ML-DFT (r2SCAN) predicts that hexagonal YFe<sub>3</sub>Ir<sub>2</sub>(10-12) [P6/mmm, no. 191] has a surface energy of 2.07 J/m2.